InxAl1−xP (x = 0.8125)/In0.625Ga0.375As0.1875P0.8125 heterojunction, coherently strained to (001)-oriented GaSb by ML-HSE06 with spin–orbit coupling (remark: this method failed a lab check) -> band offset CBM(second layer) − CBM(first layer) -0.25 eV
ZnTe/ZnxCd1−xTe (x = 0.8125) heterojunction, coherently strained to (001)-oriented ZnTe by ML-HSE06 with spin–orbit coupling (remark: this method failed a lab check) -> band offset CBM(second layer) − CBM(first layer) -0.16 eV
InxGa1−xAs (x = 0.25)/InAs1−xPx (x = 0.625) heterojunction, coherently strained to (001)-oriented InP by ML-HSE06 with spin–orbit coupling (remark: this method failed a lab check) -> band offset CBM(second layer) − CBM(first layer) 0.07 eV
In0.125Al0.8125Ga0.0625As0.0625P0.9375/InxAl1−xP (x = 0.5625) heterojunction, coherently strained to (001)-oriented AlP0.5625Sb0.4375 by ML-HSE06 with spin–orbit coupling (remark: this method failed a lab check) -> band offset CBM(second layer) − CBM(first layer) 0.34 eV
AlAs1−xSbx (x = 0.25)/InAs heterojunction, coherently strained to (001)-oriented AlAs0.75Sb0.25 by ML-HSE06 with spin–orbit coupling (remark: this method failed a lab check) -> band offset CBM(second layer) − CBM(first layer) -0.89 eV
Al0.875Ga0.125As0.0625Sb0.9375/AlSb on InP(001) by ML-HSE06 with spin–orbit coupling (remark: this method failed a lab check) -> band offset CBM(second layer) − CBM(first layer) -0.05 eV
GaP/InAs1−xSbx (x = 0.0625) heterojunction, coherently strained to (001)-oriented GaSb by ML-HSE06 with spin–orbit coupling (remark: this method failed a lab check) -> band offset CBM(second layer) − CBM(first layer) -0.31 eV
Si1−xGex (x = 0.40625)/InxGa1−xAs (x = 0.125) heterojunction, coherently strained to (001)-oriented Si0.5625Ge0.4375 by ML-HSE06 with spin–orbit coupling (remark: this method failed a lab check) -> band offset CBM(second layer) − CBM(first layer) 0.10 eV
InxAl1−xAs (x = 0.25)/AlAs heterojunction, coherently strained to (001)-oriented InP by ML-HSE06 with spin–orbit coupling (remark: this method failed a lab check) -> band offset CBM(second layer) − CBM(first layer) -0.19 eV
HgxMg1−xSe (x = 0.3125)/In0.6875Ga0.3125As0.6875Sb0.3125 heterojunction, coherently strained to (001)-oriented In0.75Al0.25As by ML-HSE06 with spin–orbit coupling (remark: this method failed a lab check) -> band offset CBM(second layer) − CBM(first layer) -0.30 eV
Si0.21875Ge0.6875Sn0.09375/Si1−xGex (x = 0.125) heterojunction, coherently strained to (001)-oriented Si0.25Ge0.75 by ML-HSE06 with spin–orbit coupling (remark: this method failed a lab check) -> band offset CBM(second layer) − CBM(first layer) -0.60 eV
AlAs1−xPx (x = 0.6875)/AlxGa1−xP (x = 0.1875) heterojunction, coherently strained to (110)-oriented GaP by ML-HSE06 with spin–orbit coupling (remark: this method failed a lab check) -> band offset CBM(second layer) − CBM(first layer) 0.53 eV
Si0.0625Ge0.9375/Ge on Si0.5Ge0.5(001) by ML-HSE06 with spin–orbit coupling (remark: this method failed a lab check) -> band offset CBM(second layer) − CBM(first layer) 0.01 eV
HgxZn1−xSe (x = 0.1875)/ZnS1−xTex (x = 0.375) heterojunction, coherently strained to (110)-oriented GaAs by ML-HSE06 with spin–orbit coupling (remark: this method failed a lab check) -> band offset CBM(second layer) − CBM(first layer) 0.51 eV
In0.9375Ga0.0625As/In0.75Al0.25P on GaAs(001) by ML-HSE06 with spin–orbit coupling (remark: this method failed a lab check) -> band offset CBM(second layer) − CBM(first layer) 0.83 eV
InxAl1−xSb (x = 0.625)/Al0.0625Ga0.9375As0.0625Sb0.9375 heterojunction, coherently strained to (001)-oriented In0.5Ga0.5Sb by ML-HSE06 with spin–orbit coupling (remark: this method failed a lab check) -> band offset CBM(second layer) − CBM(first layer) -0.44 eV
InAs0.75P0.25/In0.8125Ga0.1875As0.75P0.25 on In0.125Al0.875As(001) by ML-HSE06 with spin–orbit coupling (remark: this method failed a lab check) -> band offset CBM(second layer) − CBM(first layer) 0.05 eV
InP/AlAs1−xSbx (x = 0.0625) heterojunction, coherently strained to (001)-oriented InAs by ML-HSE06 with spin–orbit coupling (remark: this method failed a lab check) -> band offset CBM(second layer) − CBM(first layer) 0.36 eV
InxGa1−xAs (x = 0.4375)/In0.1875Ga0.8125P0.25Sb0.75 heterojunction, coherently strained to (001)-oriented InP by ML-HSE06 with spin–orbit coupling (remark: this method failed a lab check) -> band offset CBM(second layer) − CBM(first layer) 0.62 eV
GaAs0.125P0.875/In0.125Ga0.875P on GaAs0.125P0.875(001) by ML-HSE06 with spin–orbit coupling (remark: this method failed a lab check) -> band offset CBM(second layer) − CBM(first layer) -0.01 eV
Zn0.5625Mg0.4375S0.8125Te0.1875/Al0.6875Ga0.3125As on Si0.5Ge0.5(110) by ML-HSE06 with spin–orbit coupling (remark: this method failed a lab check) -> band offset CBM(second layer) − CBM(first layer) 0.06 eV
In0.1875Ga0.8125As0.5625P0.4375/GaAs1−xPx (x = 0.6875) heterojunction, coherently strained to (110)-oriented Al0.9375Ga0.0625P by ML-HSE06 with spin–orbit coupling (remark: this method failed a lab check) -> band offset CBM(second layer) − CBM(first layer) 0.23 eV
Si1−xGex (x = 0.15625)/Si1−xGex (x = 0.5) heterojunction, coherently strained to (001)-oriented GaAs by ML-HSE06 with spin–orbit coupling (remark: this method failed a lab check) -> band offset CBM(second layer) − CBM(first layer) 0.32 eV
InAs/Hg0.0625Mg0.9375S0.6875Te0.3125 heterojunction, coherently strained to (001)-oriented InP by ML-HSE06 with spin–orbit coupling (remark: this method failed a lab check) -> band offset CBM(second layer) − CBM(first layer) 1.14 eV